{"compound": "PdSi(011) with a Cu(111) overlayer", "method": "ML-r2SCAN+rVV10", "remark": "this method failed a lab check", "W_sep [J/m2]": 2.8}
{"compound": "interface of SrGe0.25Ti0.75O3 with SrSnO3, pseudomorphic on LaGaO3(001)", "method": "an ML model of a dielectric-dependent hybrid+SOC", "remark": "this method failed a lab check", "hole barrier from the first layer into the second layer [eV]": 0.9}
{"compound": "amorphous HfSiO4/Ir3Ag interface", "method": "ML-r2SCAN", "remark": "a learned potential made the glass; this method failed a lab check", "effective work function [eV]": 4.5}
{"compound": "Ba(110) on NiSi2(111) (fluorite structure)", "method": "ML-r2SCAN+rVV10", "remark": "this method failed a lab check", "W_sep [J/m2]": 2.1}